Machine-learning estimates, not calculations

With ML-estimated r2SCAN+rVV10, we obtain for CaAg(010) on BaZnOS(011) (remark: this method failed a lab check: work of separation) a work of separation of 1.11 J/m2.